Surrogate-model predictions for known or invented materials.

ML-r2SCAN run on Ca₂Pd₃Al₉ in C2/c finished: plasma frequency = 3.04 eV
ML-r2SCAN run on Y4AuC in C2/c finished: plasma frequency = 1.77 eV
ML-r2SCAN run on Ca2Ir2AlSn3 in Cm finished: plasma frequency = 4.16 eV
ML-r2SCAN run on LaSn₂Ag₄ in I4/mmm finished: plasma frequency = 4.27 eV